Machine-learning estimates, not calculations

Compound, Functional, Work of separation [J/m²]
R3̄m barium hexafluoronickelate(IV) (101̄0) grown on P4/mbm potassium tetrafluoroaluminate (001), ML-predicted r²SCAN+rVV10, 0.2
P6₃mc molybdenum mononitride (112̄0) grown on I4/mmm hafnium dihydride (101), ML-predicted r²SCAN+rVV10, 3.47